Machine-learning estimates, not calculations

| Compound | Theory | Remark | Ideal work of separation [J m⁻²] |
|---|---|---|---|
| Hf(0001) on Mo$_2$N(101) | ML-estimated r2SCAN+rVV10 | this method has passed no lab check, and failed one on pairs that react | 4.8 |
| RuB$_2$(100) deposited on SrSn(001) | ML-estimated r2SCAN+rVV10 | - | 1.75 |
| CaZrO$_3$(010) deposited on cubic LaAlO$_3$(110) | ML-estimated r2SCAN+rVV10 | - | 2.08 |
| Pt(111) on Ti$_5$Si$_3$(10$\bar{1}$0) | ML-estimated r2SCAN+rVV10 | this method has passed no lab check, and failed one on pairs that react | 5.32 |
| Cu$_3$Al(001) deposited on NbAs(001) | ML-estimated r2SCAN+rVV10 | - | 3.78 |
| CoAl(100) deposited on MgSe(100) | ML-estimated r2SCAN+rVV10 | this method failed a lab check: work of separation | 2.54 |
| Sc$_3$InN(100) deposited on NbIr(101) | ML-estimated r2SCAN+rVV10 | - | 3.31 |
| NbGa$_3$(101) deposited on SrTl(111) | ML-estimated r2SCAN+rVV10 | - | 1.99 |
| Fd-3m HfW2(111) on Im-3m W(111) | ML-estimated r2SCAN+rVV10 | - | 5.81 |
| TiW(110) [bcc (110)] deposited on RhSi(110) | ML-estimated r2SCAN+rVV10 | - | 4.47 |
| Pnma NiSi(001) on Pm-3m TbHg(110) | ML-estimated r2SCAN+rVV10 | - | 2.7 |
| HgF$_2$(110) deposited on orthorhombic BaTiO$_3$(010) | ML-estimated r2SCAN+rVV10 | - | 2.21 |
| P63/m Nb3Se4(10-10) on P6/mmm ThNi2(0001) | ML-estimated r2SCAN+rVV10 | - | 2.19 |
| P-3m1 CaCd2Sb2(0001) on Fd-3m Ge(100) | ML-estimated r2SCAN+rVV10 | - | 1 |
| NbGe$_2$(0001) deposited on WS$_2$(0001) | ML-estimated r2SCAN+rVV10 | this method failed a lab check: work of separation | 0.67 |
| Al3Sc(111) on YAlO3(100) (orthorhombic perovskite structure) | ML-estimated r2SCAN+rVV10 | this method failed a lab check: a work of adhesion's change between two substrates | 1.47 |
| LaCd(100) deposited on PrOCl(001) | ML-estimated r2SCAN+rVV10 | this method failed a lab check: work of separation | 0.9 |
| Os(0001) on Sn-ended Zr2SnC(0001) (211 MAX structure) | ML-estimated r2SCAN+rVV10 | this method has passed no lab check, and failed one on pairs that react | 3.82 |
| TaMoN(001) deposited on HfSe$_3$(001) | ML-estimated r2SCAN+rVV10 | this method failed a lab check: work of separation | 1.13 |
| Ir$_2$Si(010) deposited on Cu$_3$Ge(100) | ML-estimated r2SCAN+rVV10 | - | 3.28 |
| Pt(111) on KMgF3(110) (cubic perovskite structure) | ML-estimated r2SCAN+rVV10 | this method failed a lab check: a work of adhesion's change between two substrates | 0.52 |
| Ni$_3$C(01$\bar{1}$2) deposited on MgTe(10$\bar{1}$0) | ML-estimated r2SCAN+rVV10 | this method failed a lab check: work of separation | 1.81 |
| R-3m Pt3Te4(0001) on P42/nmc Nb4O5(201) | ML-estimated r2SCAN+rVV10 | - | 1.15 |
| Nb(110) on VSi$_2$(11$\bar{2}$1) | ML-estimated r2SCAN+rVV10 | this method has passed no lab check, and failed one on pairs that react | 4.11 |